Estimates, from a fitted model

# ML-estimated bulk modulus [GPa]; ML-estimated enthalpy of formation from the elements [eV/atom]; ML-estimated characteristic Debye temperature [kelvin]
Ba3CoAgSeF7 | 61, -3.09, 258
PO2 | 25.5, -2.17, 350
NiH2SeO5 | 54, -1.04, 403
Na2CuS2O8 | 36.9, -1.72, 363
CaZnSi0.97Ge0.03 (P63mc, hexagonal) | 60, -0.46, 406
DyAgS2 | 63, -1.52, 224
TlSn2Br5 | 18.0, -0.87, 128
In2PbSe4 | 41.6, -0.59, 183
Cs2SiSe3 | 14.0, -1.22, 122
Cd4OTe3 (Pmn21, orthorhombic) | 48.7, -0.63, 160
NaZnBAs2O8 | 56, -1.89, 409
Al0.19Ga0.81PO4 | 40.1, -2.57, 423
YbBe13Rh | 126, -0.24, 696
Li17Ge4 | 27.8, -0.33, 415
Nb2Cu4O9 | 91, -1.76, 384
NiSb3AsO9 | 62, -1.44, 339
Ti3NiTe6 | 48.6, -0.75, 221
EuCr2P1.7As0.3 | 78, -0.82, 317
BiAsS4 | 28.6, -0.21, 196
CsFeO2 (R-3m, rhombohedral) | 59, -1.78, 281
Co3Ag | 150, 0.16, 343
AsCd2 | 58, -0.09, 185
Sr3InAs3 | 43.1, -1.10, 239
fluorine | 4.01, -0.22, 157
NbAs4 | 112, -0.37, 389
Mg2AlPt0.13N0.87 | 88, -0.58, 509
Ba0.6V0.4 | 16.9, 0.16, 122
InCO3Br | 35.6, -1.50, 250
Sr3Mg2O5 (P21/c, monoclinic) | 106, -3.07, 487
ordered GeTe0.5S0.5 | 38.7, -0.24, 201
Rb2H2PbS3 | 14.4, -0.72, 142
Sc12Se | 59, -0.39, 354